| crystal | space group | theory | formation enthalpy [eV atom⁻¹] |
|---|---|---|---|
| Rh₅Ga₆ | No. 71 | ML-r²SCAN | -0.7 |
| Ti₅TaPd₈ | No. 123 | ML-r²SCAN | -0.5 |
| caesium aluminate | No. 166 | ML-r²SCAN | -2.6 |
| AuAsS | Pca21 | ML-r²SCAN+D4 | -0.1 |
| Sr₂Sc₁₂SnSb₉Ir₄Br₈ | No. 121 | ML-r²SCAN | -1.4 |
| LiAg₂GaCl₆ | No. 146 | ML-r²SCAN | -1.2 |
| Se₆Cd₆Sn₁₂TeAs₂₃ | No. 1 | ML-HSEsol | -0.2 |
| Ca₃Al₂Sn₂ | No. 71 | ML-r²SCAN | -0.6 |
| Ti2Ta4V4O11 | P21/c | ML-r²SCAN+U | -2.4 |
| Zr2MoNi | P4/mmm | ML-r²SCAN | -0.2 |
| C₄H₉Br₂NO₂Pb₂ | No. 2 | ML-r²SCAN+rVV10 | -0.5 |
| W₃Cu₄Ge₂ | No. 189 | ML-r²SCAN | 0.2 |
| PtHfTeSe₆ | No. 1 | ML-r²SCAN | -0.6 |
| Sr₃Si₃As₄O₁₇ | No. 12 | ML-r²SCAN | -2.4 |
| SrCa₂BiN₃ | No. 11 | ML-r²SCAN | -0.8 |
| LaAu₅Ga₂Ge | No. 123 | ML-r²SCAN | -0.4 |